Estimated by a model fitted to DFT

Compound  Symmetry  Case  Theory  Result
hafnium zirconate  Pc  pair made of a sulfur-for-oxygen substitution and a selenium-for-oxygen substitution, ordered arrangement of the alloy atoms  surrogate DFT-HSE06  complex binding energy for (S_O-Se_O)^0 from S_O^0 + Se_O^0 (energy cost of separating the pair) 0.43 eV
c-indium sesquioxide  -  pair made of a cadmium-for-indium substitution and an yttrium-for-indium substitution  ML-estimated DFT-HSE06  complex binding energy for (Cd_In-Y_In)^0 from Cd_In^0 + Y_In^0 (energy cost of separating the pair) 0.11 eV